Surrogate-model predictions

Task: estimate the estimated r²SCAN+rVV10 result for NbAs(001) covered by Ni2In3(01-11).
Answer: ideal work of separation (W_sep) 2.95 J/m2

Task: estimate the estimated r²SCAN+rVV10 result for R-3m B13C2(0001) on P63/mmc WS2(0001) (remark: this method failed a lab check: work of separation).
Answer: ideal work of separation (W_sep) 0.99 J/m2

Task: estimate the estimated r²SCAN+rVV10 result for Ta5B6(111) covered by MoP(10-10).
Answer: ideal work of separation (W_sep) 3.45 J/m2

Q: What does estimated r²SCAN+rVV10 give for ThN(111) covered by ScPd3(110)?
A: The ideal work of separation (W_sep) is 3.92 J/m2.

Q: What does estimated r²SCAN+rVV10 give for Ru(0001) on Re-ended ReB2(0001) (rhenium diboride structure) (remark: this method has passed no lab check, and failed one on pairs that react)?
A: The separation work is 5.55 J/m2.

Task: estimate the estimated r²SCAN+rVV10 result for Li3Sb(111) covered by AgCuS(100).
Answer: ideal work of separation (W_sep) 0.7 J/m2

Task: estimate the estimated r²SCAN+rVV10 result for Cu(111) covered by TaSb2(20-1).
Answer: ideal work of separation (W_sep) 2.09 J/m2

Q: What does estimated r²SCAN+rVV10 give for Co2MnGe(110) covered by Hf3AlN(010)?
A: The ideal work of separation (W_sep) is 4.17 J/m2.

Q: What does estimated r²SCAN+rVV10 give for Bi(01-12) covered by ZrC(100)?
A: The ideal work of separation (W_sep) is 1.45 J/m2.

Q: What does estimated r²SCAN+rVV10 give for P63/mmc Tc(10-11) on I4/mmm In(101)?
A: The ideal work of separation (W_sep) is 3.12 J/m2.

Task: estimate the estimated r²SCAN+rVV10 result for Cu2S(101) covered by BaMoO3(110) (remark: this method failed a lab check: work of separation).
Answer: ideal work of separation (W_sep) 1.05 J/m2

Q: What does estimated r²SCAN+rVV10 give for GdTaO4(010) covered by ZrRu(111) (remark: this method failed a lab check: work of separation)?
A: The ideal work of separation (W_sep) is 1.82 J/m2.

Task: estimate the estimated r²SCAN+rVV10 result for Na(110) on In2O3(11−20) (corundum structure) (remark: this method failed a lab check: a work of adhesion's change between two substrates).
Answer: separation work 1.49 J/m2

Q: What does estimated r²SCAN+rVV10 give for Pnma La2TiO5(100) on Pnma Sb2Se3(100)?
A: The ideal work of separation (W_sep) is 0.78 J/m2.

Task: estimate the estimated r²SCAN+rVV10 result for P-6m2 LiPd(10-11) on R-3m MgB9N(0001) (remark: this method failed a lab check: work of separation).
Answer: ideal work of separation (W_sep) 2.91 J/m2

Task: estimate the estimated r²SCAN+rVV10 result for Cu2O(110) covered by SrCO3(001).
Answer: ideal work of separation (W_sep) 1.25 J/m2